Approximate values: calculated results with some random noise added.

With the approximate r2SCAN functional, the energy relative to the main interface site (in place of Si, in the second atomic layer of Si0.75Ge0.25) for an interfacial Ga_Ge or Ga_Si defect in the Si0.75Ge0.25/Si(110) heterostructure (impurity sheet density 1.19×10¹⁴ cm⁻²) (remark: the alloy is an ordered stand-in) works out to -0.05 eV.
Approximate r2SCAN | Cr migration by the interstitial mechanism in HfO2 (Pca21, polar orthorhombic, charge +3, unpaired electrons: 3) | upper bound on the migration barrier (in all three dimensions) | about 3.56 eV
The metastable transition level below conduction band (0/-1) that approximate HSE06 assigns to an O–H defect pair (O(i)–H(i)) in ordered Hf0.5Zr0.5O2 (#7, ordered alloy structure) is 3.92 eV.
The entry for F on O's site next to Sc on Hf's site in HfO2 (Pca21) records the approximate r2SCAN transition level above valence band (+1/0) as about -0.5 eV.
The approximate r2SCAN data give the transition level above valence band (-2/-3) for a Cu–In defect pair (Cu(i)–In(Hf)) in baddeleyite-type hafnia (remark: the host may rearrange around In_Hf–Cu_i(-2); the host may rearrange around In_Hf–Cu_i(-3); some electrons of In_Hf–Cu_i(-3) may be the host's own; a lower state of In_Hf–Cu_i(-3) may be missing) as 4.53 eV.
For reference, the approximate r²SCAN+rVV10 with HSE06 band edges hole barrier for the TmIn3(110) (Pm-3m)/YScO3(100) (Pnma) interface (remark: this method failed a lab check: a barrier's change between two metals on one substrate; 4f levels left out) is about 4.14 eV.
[approximate r²SCAN (Ansatz, unrelaxed)] The segregation energy from the bulk for the Sb-on-Si substitution with 1 Ti, 2 Ge and 2 Si neighbours at the a-Ti0.62(Si,Ge)0.38-on-Si0.5Ge0.5 contact (layer 2, site 3, sample 2) is -0.9 eV.
Here the segregation energy (from the interior of Si0.75Ge0.25) for Sn_Ge or Sn_Si at the interface between Si and the Si0.75Ge0.25(001) substrate (impurity sheet density 1.66×10¹⁴ cm⁻²) (remark: the alloy is an ordered stand-in) is given by approximate r2SCAN as about 0.0 eV.
The table lists the approximate r²SCAN+rVV10 with HSE06 band edges conduction offset (film less substrate) for P63/mmc WSe2(0001) on F-43m GaN(111)A as -0.64 eV.
Applied to the TmAu(110) (Pm-3m)/LaLuO3(001) (Pnma) interface (remark: this method failed a lab check: a barrier's change between two metals on one substrate; 4f levels left out), approximate r²SCAN+rVV10 with HSE06 band edges gives the electron barrier as 2.5 eV.
This section concerns a vacancy–C defect pair (Va(B)–C(B)) in c-boron nitride, whose transition level below conduction band (+1/0) in approximate HSE06 is about 4.56 eV.
The approximate HSE06 prediction for the metastable transition level below conduction band (-3/-4) of an O–Mg defect pair (O(i)–Mg(Si)) in beta-silicon nitride (remark: the host may rearrange around Mg_Si–O_i(-4); Mg_Si–O_i(-4) may not be converged; Mg_Si–O_i can rearrange into a lower defect) is about 3.16 eV.
What does approximate HSE06 give for the binding energy (positive if they attract) (Al_Y(+1) + Si_Y(+1) → Al_Y–Si_Y(+2)) of a Si–Al defect pair (Si(Y)–Al(Y)) in bixbyite yttria? about 0.14 eV.
